Surrogate-model predictions

{"compound": "monoclinic HfO2", "space_group": "P21/c", "system": "substitutional Sn on the Hf site in the first coordination shell of interstitial H", "method": "ML-HSE06", "pair binding energy for a Fermi level at the conduction band's bottom [eV]": -0.14}